Estimates for ideal, clean interfaces

We ran estimated r2SCAN+rVV10 on Co2FeSi(110) [Fm-3m] on Ga(001) [Cmce] and found that its work of separation is 2.78 J/m².
We ran estimated r2SCAN+rVV10 on I4/mmm Rb2HgO2(101) on F-43m AlP(100) and found that its work of separation is 1.07 J/m².
We ran estimated r2SCAN+rVV10 on P4/mmm NbIr(101) on Pnna BiNbO4(100) (remark: this method failed a lab check: work of separation) and found that its work of separation is 2.49 J/m².
When Ti6O(0001) [P-31c] on CuSe2(101) [Pnnm] is calculated with estimated r2SCAN+rVV10, the work of separation is 4.36 J/m².
We ran estimated r2SCAN+rVV10 on W(110) [Im-3m] on Ca2Ge(001) [Pnma] (remark: this method failed a lab check: work of separation) and found that its work of separation is 2.18 J/m².
When RuAl(111) [Pm-3m] on V6Si5(011) [Ibam] is calculated with estimated r2SCAN+rVV10, the work of separation is 5.19 J/m².
When Fd-3m ZrMo2(110) on Pnnm In4Te3(010) is calculated with estimated r2SCAN+rVV10 (remark: this method failed a lab check: work of separation), the work of separation is 1.95 J/m².
When Nb3Se4(10-10) [P63/m] on FeSe2(010) [Pnnm] is calculated with estimated r2SCAN+rVV10 (remark: this method failed a lab check: work of separation), the work of separation is 1.08 J/m².
When NbIr(101) [P4/mmm] on Cu2ZnGeSe4(101) [I-42m] is calculated with estimated r2SCAN+rVV10 (remark: this method failed a lab check: work of separation), the work of separation is 2.37 J/m².
We ran estimated r2SCAN+rVV10 on Al(111) [Fm-3m] on K2PdCl4(001) [P4/mmm] (remark: this method failed a lab check: work of separation) and found that its work of separation is 0.2 J/m².
We ran estimated r2SCAN+rVV10 on CaAg(010) [Cmcm] on GaF3(01-12) [R-3c] (remark: this method failed a lab check: work of separation) and found that its work of separation is 1.73 J/m².
We ran estimated r2SCAN+rVV10 on LaTe(100) [Fm-3m] on BiAlO3(11-20) [R3c] (remark: this method failed a lab check: work of separation) and found that its work of separation is 1.72 J/m².